ML-r2SCAN predicts that a dilute solid solution of manganese in indium (I4/mmm, no. 139) has an enthalpy of solution from the pure element of 0.41 eV.
ML-r2SCAN+rVV10 predicts that the (010) surface of Al2AgAu3 (Cmcm) has a work function of 4.69 eV.
ML-r2SCAN gives K2Mg2SiGeTeO10 (P-1, no. 2) an effective mass (holes) of 12.1 m0.
ML-HSE06 predicts that O vacancy in Sc2Mo3O12 (Pbcn) (remark: further charges may be stable) has an E(0/+1) - E_VBM of 4.18 eV.
ML-r2SCAN+U gives cobalt metasilicate (P3_121, no. 152) a me* of 26.8 m0.
ML-PBEsol gives Ga2N (P2_1, no. 4) a bulk modulus B0 of 108 GPa.
ML-r2SCAN+rVV10 predicts that amorphous Zn49Sn35Si16 oxide (remark: a learned potential made the glass) has a formation energy of -1.90 eV per atom.
ML-r2SCAN+U predicts that Ca3Cr2Si3O12 (Ia-3d) has an effective mass (holes) of 8.0 m0.
ML-r2SCAN+U predicts that SnMn3O4 (P-43m) has an enthalpy of formation of -1.68 eV per atom.
ML-r2SCAN with HSE06 band edges gives an arsenic vacancy (V_As) in MgSnAs2 (I-42d, no. 122) (remark: further charges may be stable) an E(−1/0) - E_VBM of 0.79 eV.
ML-r2SCAN+rVV10 predicts that the orthorhombic CaSc2O4 (001)/trigonal HfS2 (0001) interface (remark: this method failed a lab check) has a work of separation per unit area of 0.38 J m-2.
ML-r2SCAN with HSE06's shift gives melt-quenched amorphous germanium-tellurium-sulfur (31 at.% Ge, 17 at.% Te and 52 at.% S) (remark: a learned potential made the glass; this method failed a lab check) an estimated Tauc-plot optical bandgap of 1.41 eV.
ML-r2SCAN predicts that Ca7GeN6 (Pbcn) (at 300 K) has a κL (isotopically pure) of 2.82 W/mK.
ML-r2SCAN gives NbPt2 on top of ZnSe (110) an interface energy E_int of 1.43 J m-2.
ML-r2SCAN gives the (100) surface of TiIn23Al8P32 (P-42m, no. 111) a VBM depth below vacuum of 4.98 eV.
ML-r2SCAN with HSE06's shift gives melt-quenched amorphous germanium-arsenic-selenium (44 at.% Ge, 23 at.% As and 33 at.% Se) (remark: a learned potential made the glass; this method failed a lab check) an estimated Tauc-plot optical bandgap of 0.67 eV.
ML-HSE06 predicts that C5H5BF3NO (P-1) has an estimated energy gap of 4.21 eV.
ML-r2SCAN predicts that the (023) surface of CaNiGa4 (Cmcm, no. 63) has a work function of 3.91 eV.
ML-r2SCAN+rVV10 with HSE06 band edges predicts that a rhombohedral B6As (01-12)/monoclinic Al2O3 (100) junction has a VBO (film − the substrate) of 2.18 eV.
ML-r2SCAN predicts that Ce3Cu6Ru4Rh2 (I4/mmm) has an estimated energy gap of 0.00 eV.
an ML model of a learned potential gives a-SiO2-La2O3 (molar ratio 92.5:7.5) a ρ_mass of 2.75 g cm⁻³.
ML-r2SCAN predicts that Hf3MgTa6TcMo9 (R3, no. 146) has an enthalpy of formation of -0.10 eV per atom.
ML-r2SCAN predicts that NaCuTe (I4_1md, no. 109) has a bulk modulus B0 of 39.5 GPa.
ML-r2SCAN gives the (100) surface of In2AlAs3 (I-4m2, no. 119) an E_surf of 0.65 J m-2.
ML-r2SCAN gives Cu6GaAl (Cmmm) a G of 50 GPa.
ML-r2SCAN predicts that Ti12PdIn3 (P4/mmm) has a G of 54 GPa.
ML-PBE0 gives rubidium perrhenate (R3, no. 146) an estimated energy gap of 6.83 eV.
ML-r2SCAN predicts that amorphous SiO2/HfO2 with an oxide layer of 75% La and 25% P (remark: a learned potential made the glass; this method failed a lab check; the HfO2 is largely crystalline) has a ΔVth of -0.558 V.
ML-r2SCAN+rVV10 predicts that La3YAs4 (Cmmm, no. 65) has an estimated energy gap of 0.00 eV.
ML-r2SCAN+rVV10 predicts that bilayer SnP2S6 (remark: this method failed a lab check) has a separation energy per unit area of 0.245 J m-2.
ML-r2SCAN+rVV10 with HSE06 band edges gives a sodalite-type Ca4Al6O13 (100)/cubic SrTiO3 (110) junction, coincidence cell 2 a VBO (film − the substrate) of -0.41 eV.
ML-HSE06 predicts that the (001) surface of Sr2ZnAsN (P21/m) (from the bulk band edges) has a VBM depth below vacuum of 2.52 eV.